Estimates, from a fitted model

# ML-estimated bulk modulus B [GPa]; ML-estimated θ_D [K]; ML-estimated coefficient of thermal conductivity [W/(m K)]; ML-estimated heat of formation [eV/atom]
MnMg | 58, 360, 17.4, 0.01
Al2MgSiS6 | 48.0, 370, 1.96, -1.3
AlCr2Tm2 | 76, 270, 2.62, -0.17
hexagonal H1.8Si0.2 (P63/mmc, no. 194) | 3.07, 220, 3.43, 0.09
Cd2Ce3P6 | 74, 280, 2.17, -1.1
Al2Sm2BaO7 | 157, 530, 3.16, -3.6
LiYTi3O8 | 137, 560, 2.26, -3.3
Ta0.3W0.7B | 342, 550, 40.6, -0.54
orthorhombic GaTm3S6 (Cmc21, no. 36) | 78, 280, 1.86, -2.0
NbCr2SbO8 | 186, 610, 5.1, -2.3
Au0.21Pd0.79Te2 | 63, 200, 12.9, -0.26
CrRhGe | 153, 340, 6.4, -0.37
Na2Ni4Te3O14 | 120, 470, 4.16, -1.4
Cu2MnSi | 125, 340, 26.9, -0.13
Au0.72Zr0.28F3.3 | 19.7, 170, 1.12, -2.0
SeO (selenium monoxide) | 18.6, 190, 3.74, -0.55